Approximate values from a learned model for real and hypothetical materials (not simulated directly)

ML-DFT-r2SCAN gives a Mg2PbW2SnO12(010) slab [P2/c] an ionization energy of 7.34 eV.
ML-DFT-r2SCAN gives the (010) surface of NaCuPaS3 [Cmcm] an ionization energy of 2.55 eV.
ML-DFT-r2SCAN gives a garnet-type Na3Li3Sc2F12(110) slab an ionization energy of 8.28 eV.
ML-DFT-r2SCAN predicts that the (100) surface of LuPO4 [I41/amd] has an ionization energy of 7.67 eV.
ML-r2SCAN+rVV10 predicts that a RbAlTe2(110) slab [I-42d] has an ionization energy of 4.95 eV.
ML-DFT-r2SCAN gives a Tl12Si5O16(100) slab [I23] an ionization energy of 5.16 eV.
ML-r2SCAN+rVV10 predicts that a CaLaAlGeSe2(0001) slab [R-3m] has an ionization energy of 5.61 eV.
ML-DFT-r2SCAN predicts that an AuAsOSe(100) slab [P21] has an ionization energy of 5.74 eV.
ML-r2SCAN+rVV10 predicts that the (001) surface of NaBa2AcSe4 [P2/m] has an ionization energy of 4.17 eV.
ML-r2SCAN+rVV10 predicts that a TlPbCl3(130) slab [Cmcm] has an ionization energy of 6.31 eV.
ML-DFT-r2SCAN predicts that an Y2MnSbF7(121) slab [I-4] has an ionization energy of 4.65 eV.
ML-r2SCAN+U gives a Na2FePdF7(011) slab [Imma] an ionization energy of 6.10 eV.
ML-r2SCAN+rVV10 predicts that an AgBSe2(110) slab [I-42d] has an ionization energy of 5.62 eV.
ML-r2SCAN+rVV10 predicts that a K2Zn3SiAs4(701) slab [C222] has an ionization energy of 3.76 eV.
ML-r2SCAN+rVV10 predicts that the (102) surface of CdBeS2 [I-42d] has an ionization energy of 6.53 eV.
ML-r2SCAN+rVV10 predicts that a Mg20Sn3Ge2As20(001) slab [P1] has an ionization energy of 4.93 eV.